Surrogate-model predictions

{"formula": "HfN(100)/RbNdS2(10-14)", "xc": "surrogate r²SCAN+rVV10", "remark": "this method failed a lab check: work of separation", "work of separation [J/m^2]": 0.8}
{"formula": "P63/mmc Os(0001) on P63/mmc LiO(0001)", "xc": "surrogate r²SCAN+rVV10", "remark": "this method failed a lab check: work of separation", "work of separation [J/m^2]": 1.1}
{"formula": "P6/mmm MgB2(10-10) on Pbcn MgTe2O5(010)", "xc": "surrogate r²SCAN+rVV10", "remark": "this method failed a lab check: work of separation", "work of separation [J/m^2]": 1.6}
{"formula": "Sr2ZnN2(001)/RbBr(100)", "xc": "surrogate r²SCAN+rVV10", "work of separation [J/m^2]": 0.3}
{"formula": "P4/nmm AcOBr(001) on 6H SiC(10-10)", "xc": "surrogate r²SCAN+rVV10", "work of separation [J/m^2]": 0.5}
{"formula": "Ga2Te5(100)/rhombohedral InSe(0001)", "xc": "surrogate r²SCAN+rVV10", "work of separation [J/m^2]": 0.2}
{"formula": "FeSn(20-21)/bcc W(110)", "xc": "surrogate r²SCAN+rVV10", "work of separation [J/m^2]": 3.4}
{"formula": "ScS(100)/Mo5Si3(110)", "xc": "surrogate r²SCAN+rVV10", "work of separation [J/m^2]": 1.8}
{"formula": "RbSmS2(11-20)/BaTiF6(01-12)", "xc": "surrogate r²SCAN+rVV10", "work of separation [J/m^2]": 0.6}
{"formula": "P63/mcm Zr5Si3(10-10) on I41/amd Mo2N(100)", "xc": "surrogate r²SCAN+rVV10", "work of separation [J/m^2]": 3.6}
{"formula": "Ni3Si(111)/Zr5Al3C(0001)", "xc": "surrogate r²SCAN+rVV10", "work of separation [J/m^2]": 3.9}
{"formula": "Ca(111)/Sr-terminated SrZrO3(010) stack", "xc": "surrogate r²SCAN+rVV10", "remark": "this method failed a lab check: a work of adhesion's change between two substrates", "work of separation [J/m^2]": 0.8}
{"formula": "Th2N2Te(101)/Ag2BaSnS4(010)", "xc": "surrogate r²SCAN+rVV10", "work of separation [J/m^2]": 0.6}
{"formula": "ZrRh3(111)/MgPdF6(01-12)", "xc": "surrogate r²SCAN+rVV10", "remark": "this method failed a lab check: work of separation", "work of separation [J/m^2]": 3.5}
{"formula": "Ba(110)/rutile-type SiO2(110) stack", "xc": "surrogate r²SCAN+rVV10", "remark": "this method failed a lab check: a work of adhesion's change between two substrates", "work of separation [J/m^2]": 1.2}
{"formula": "CoGe2(110)/Al(111)", "xc": "surrogate r²SCAN+rVV10", "work of separation [J/m^2]": 2.6}